Estimated by a model fitted to DFT

tetragonal InGaP2(001) [zincblende (100)] with an orthorhombic BaMgF4(010) overlayer by ML-predicted r2SCAN+rVV10 -> work per unit area to separate the interface into two free surfaces 0.4 J/m²
Al(001) on W2B(101) (CuAl2 structure) by ML-predicted r2SCAN+rVV10 (remark: this method has passed no lab check, and failed one on pairs that react) -> reversible work per unit area to separate the interface into two free surfaces 4.2 J/m²
hexagonal NiSb(10-10) with an AlB2-type YSi2(10-11) overlayer by ML-predicted r2SCAN+rVV10 -> work per unit area to separate the interface into two free surfaces 1.4 J/m²
Na(110) on a MoB(112) substrate by ML-predicted r2SCAN+rVV10 (remark: this method has passed no lab check, and failed one on pairs that react) -> reversible work per unit area to separate the interface into two free surfaces 1.5 J/m²
orthorhombic PtGe2(101) with a bcc V(110) overlayer by ML-predicted r2SCAN+rVV10 -> work per unit area to separate the interface into two free surfaces 3.8 J/m²
orthorhombic AlGaN2(100) [wurtzite (11-20)] with a B2 YAg(110) overlayer by ML-predicted r2SCAN+rVV10 (remark: this method failed a lab check: work of separation) -> work per unit area to separate the interface into two free surfaces 2.1 J/m²
Li(110) on YB-ended YB2(11−21) (aluminium diboride structure) by ML-predicted r2SCAN+rVV10 (remark: this method has passed no lab check, and failed one on pairs that react) -> reversible work per unit area to separate the interface into two free surfaces 1.8 J/m²
cubic Fe4N(110) with a cubic PtSn2(111) overlayer by ML-predicted r2SCAN+rVV10 -> work per unit area to separate the interface into two free surfaces 2.3 J/m²
rhombohedral RbTbS2(10-14) with a trigonal HfSe2(0001) overlayer by ML-predicted r2SCAN+rVV10 -> work per unit area to separate the interface into two free surfaces 0.2 J/m²
NaTl-type LiGa(111) with a cubic TiC(100) overlayer by ML-predicted r2SCAN+rVV10 -> work per unit area to separate the interface into two free surfaces 1.6 J/m²
trigonal BaMg2As2(0001) with a C15 HfMo2(100) overlayer by ML-predicted r2SCAN+rVV10 (remark: this method failed a lab check: work of separation) -> work per unit area to separate the interface into two free surfaces 2.2 J/m²
P42/mnm MoO2(100) on I4/mcm Ba3SiO5(110) by ML-predicted r2SCAN+rVV10 (remark: this method failed a lab check: work of separation) -> work per unit area to separate the interface into two free surfaces 1.6 J/m²